# Properties predicted by machine learning for possibly hypothetical materials

At the ML-r2SCAN with HSE06 band edges level, Zr on Gd's site in Gd3In5O12 in P31m (remark: further charges may be stable) shows a transition level ε(+/0) measured from the VBM of 3.1 eV.